Machine-learning estimates, not calculations

Calculations on Fm-3m Rh2P(100) on P63mc PbI2(0001) [4H polytype] with estimated r²SCAN+rVV10 (remark: this method failed a lab check: work of separation) yield an ideal work of separation of 1.3 J/m².
Calculations on the AlTi4N3(0001)/RbSmO2(10-14) interface with estimated r²SCAN+rVV10 (remark: this method failed a lab check: work of separation) yield an ideal work of separation of 1.5 J/m².
With estimated r²SCAN+rVV10, we obtain for In(101) on PdSi(011) (MnP structure) (remark: this method has passed no lab check, and failed one on pairs that react) an ideal work of separation of 1.6 J/m².
Calculations on Pnma YScO3(100) on Ia-3 La2O3(110) with estimated r²SCAN+rVV10 yield an ideal work of separation of 1.6 J/m².
With estimated r²SCAN+rVV10, we obtain for the CaMg2Sb2(0001)/K3Sb(0001) interface an ideal work of separation of 0.5 J/m².
With estimated r²SCAN+rVV10, we obtain for the PbSe(111)/tetragonal PbTiO3(100) interface an ideal work of separation of 0.7 J/m².
With estimated r²SCAN+rVV10, we obtain for the Nb2GaC(0001)/SrMg2Sb2(0001) interface (remark: this method failed a lab check: work of separation) an ideal work of separation of 2.2 J/m².
Calculations on the CoGa(110)/TaIr3(100) interface with estimated r²SCAN+rVV10 yield an ideal work of separation of 4.8 J/m².
Calculations on the YIr2(100)/AlGa3N4(010) [wurtzite (11-20)] interface with estimated r²SCAN+rVV10 (remark: this method failed a lab check: work of separation) yield an ideal work of separation of 2.6 J/m².
Calculations on the Fe2B(001)/TiB2(0001) interface with estimated r²SCAN+rVV10 yield an ideal work of separation of 5.7 J/m².
With estimated r²SCAN+rVV10, we obtain for the Be(10-10)/CaMg2Bi2(0001) interface (remark: this method failed a lab check: work of separation) an ideal work of separation of 1.2 J/m².
With estimated r²SCAN+rVV10, we obtain for the HoTl(100)/TiIr3(110) interface an ideal work of separation of 4.8 J/m².